CsBi2Te4 (space group R-3m), (10-14) face by ML-r2SCAN+rVV10 -> surface energy σ 0.27 J/m²
KReBr6 (space group C2/c) by ML-HSE -> predicted energy band gap 0.27 eV
LaMgSnBi (space group Pmmm), (012) surface by ML-r2SCAN+rVV10 -> work function Φ 3.60 eV
TiVO2 (space group P4/mmm), Ti–V antisite pair, charge: 0 by ML-r²SCAN -> energy cost of swapping two nearby atoms 0.27 eV
hexagonal BN(0001) deposited on BaTe(100) by ML-r2SCAN+rVV10 (remark: this method failed a lab check) -> work of interfacial separation 0.30 J/m²
CdGeAsP (space group I212121) by ML-HSEsol (remark: without LO-TO splitting) -> highest optical phonon frequency at Γ 362 cm⁻¹
monolayer ZrS3 on Ru(10-10) by ML-r2SCAN+rVV10 with HSE06 band edges (remark: this method failed a lab check) -> Φ_Bn 0.17 eV
Ta2VGaFe2O12 (space group R3m) by ML-HSE -> optical permittivity ε_opt 5.06